Machine-learning estimates, not calculations

* P21/m Ir4Si5(001) on P63/mmc PdTe(10-10): ML-r²SCAN+rVV10 work of interfacial separation 2.03 J m-2
* P63/mcm Hf5Al3N(10-10) on Fm-3m NbN(100): ML-r²SCAN+rVV10 work of interfacial separation 2.45 J m-2
* P-3m1 Sc2C(0001) on P3121 AlAsO4(0001): ML-r²SCAN+rVV10 (remark: this method failed a lab check: work of separation) work of interfacial separation 4.27 J m-2
* film of cubic VH2(111) on trigonal PtS2(0001): ML-r²SCAN+rVV10 (remark: this method failed a lab check: work of separation) work of interfacial separation 1.04 J m-2